Machine-learning estimates, not calculations

When a pair made of a vacant O site and Cu on the Hf site in ferroelectric orthorhombic HfO2 is calculated with ML-estimated HSE (remark: shallow levels aren't counted), the (4−/5−) defect level above the top of the valence band is 5.81 eV.